# Predictions of a model fitted to DFT for real and hypothetical materials (not simulated directly)

Compound & Space group & Functional & Remark & Result \\
\hline
Ac3IrC4 & C2/m & ML-r²SCAN+rVV10 & - & predicted band gap 0.0 eV \\
ScSi on AlGaN2(0001) & - & ML-r²SCAN with HSE06 band edges & this method failed a lab check & electron barrier 0.8 eV \\